compound	symmetry	system	functional	remark	ionization potential [eV]
K2SmF5	Pnma	(101) surface, from the bulk band edges	ML-DFT (r2SCAN)	4f levels left out	7.65
CaBeCl4	I41/amd	(103) surface, from the bulk band edges	ML-DFT (r2SCAN)	-	8.25
Ca$_6$Te$_2$Se$_3$S	C2/m	(100) facet, from the bulk band edges	ML-hybrid DFT (HSE06)	-	4.85
YMgInSe$_3$	Cmcm	(011) facet, from the bulk band edges	ML-r2SCAN+rVV10	-	5.16
AlBiO$_3$	C2/c	(111) facet, from the bulk band edges	ML-DFT (r2SCAN)	-	5.86
CuSb$_2$I$_{12}$	P$\bar{1}$	(001) facet, from the bulk band edges	ML-hybrid DFT (HSE06)	-	6.77
RbSbV$_2$O$_7$	P2/c	(100) facet, from the bulk band edges	ML-hybrid DFT (HSE06)	-	5.69
La$_6$IrO$_{12}$	R$\bar{3}$	(11$\bar{2}$0) facet, from the bulk band edges	ML-hybrid DFT (HSE06)	-	4.45
SrMg5Be2S2O7	I-4	(100) surface, from the bulk band edges	ML-hybrid DFT (HSE06)	-	5.19
K$_2$C$_2$S$_4$	Pbam	(111) facet, from the bulk band edges	ML-DFT (r2SCAN)	-	4.92
NiSe$_2$O$_5$	C2/c	(31$\bar{2}$) facet, from the bulk band edges	ML-hybrid DFT (HSE06)	-	6.96
LaZnDy$_5$O$_{10}$	P2$_1$/c	(001) facet, from the bulk band edges	ML-DFT (r2SCAN)	4f levels left out	5.26
CaZn$_2$O$_3$	P$\bar{3}$m1	(10$\bar{1}$0) facet, from the bulk band edges	ML-hybrid DFT (HSE06)	-	7.12
Sr$_3$S$_2$Se	P$\bar{3}$m1	(10$\bar{1}$2) facet, from the bulk band edges	ML-r2SCAN+rVV10	-	4.75
SrLiAsO$_4$	Cmcm	(100) facet, from the bulk band edges	ML-hybrid DFT (HSE06)	-	7.96
CaCrP2O7	P-1	(101) surface, from the bulk band edges	ML-r2SCAN+U	-	5.22
Mg3Al7Si4O22	Amm2	(111) surface, from the bulk band edges	ML-DFT (r2SCAN)	-	6.98
LaTaO$_4$	I4$_1$/a	(101) facet, from the bulk band edges	ML-DFT (r2SCAN)	-	5.65
K2TlPuO6	Fm-3m	(110) surface, from the bulk band edges	ML-DFT (r2SCAN)	-	6.54
Cu2MnSiSe2S2	Fmm2	(010) surface, from the bulk band edges	ML-hybrid DFT (HSE06)	-	6.20
Ca2Cu3VS6	C2/c	(100) surface, from the bulk band edges	ML-hybrid DFT (HSE06)	-	5.46
Sr6Si2SnN8	P21/m	(100) surface, from the bulk band edges	ML-DFT (r2SCAN)	-	2.25
Ga$_3$AlP$_4$	I$\bar{4}$2m	(102) facet, from the bulk band edges	ML-DFT (r2SCAN)	-	5.65
MnV2O7	R-3	(21-34) surface, from the bulk band edges	ML-r2SCAN+U	-	8.92